Machine-learning estimates, not calculations

surrogate HSE gives a Ta dopant on a Ga site complexed with a Se dopant on a P site in zinc-blende GaP a binding energy of the complex (energy released on pairing) for Se_{P}^• + Ta_{Ga}^× ⇌ (Se_{P}-Ta_{Ga})^• of 0.39 eV. ML-HSE predicts that a Mg dopant on an Y site complexed with an In dopant on an Y site in C-type Y2O3 (remark: shallow levels aren't counted) has a (0/1−) acceptor level above the valence band of 1.04 eV. estimated HSE predicts that a Re dopant on a Zn site complexed with a Mg dopant on an In site in InGaZnO4 (#10) (ordered alloy structure) (remark: shallow levels aren't counted) has a (3+/2+) triple donor level above the valence band of 1.26 eV. surrogate HSE predicts that an interstitial N atom complexed with a C dopant on an O site in rock-salt MgO has a binding energy of the complex (energy released on pairing) for C_{O}^•••• + N_{i}^• ⇌ (C_{O}-N_{i})^••••• of 2.23 eV. surrogate HSE gives the Al vacancy complexed with a Mn dopant on an Al site in θ-Al2O3 (remark: shallow levels aren't counted) a (1+/0) donor level above the valence band of 0.8 eV. ML-predicted HSE predicts that a Te dopant on a C site complexed with an As dopant on a Si site in 4H-SiC has a binding energy of the complex (energy released on pairing) for As_{Si}^• + Te_{C}^•• ⇌ (As_{Si}-Te_{C})^••• of -1.26 eV. ML-HSE gives Nb on Hf's site next to P on O's site in monoclinic HfO2 (P21/c) a binding energy of the complex (energy released on pairing) for Nb_{Hf}^• + P_{O}^••• ⇌ (Nb_{Hf}-P_{O})^•••• of -0.15 eV. ML-estimated HSE gives a F dopant on an O site complexed with a C dopant on an O site in cuprite Cu2O a binding energy of the complex (energy released on pairing) for C_{O}′ + F_{O}′ ⇌ (C_{O}-F_{O})′′ of -0.14 eV.